Compound & Symmetry & Functional & r2SCAN high-frequency relative permittivity \\
\hline
Cs2Ba6ZnSi3S14 & Cmcm & ML-r²SCAN & 4.35 \\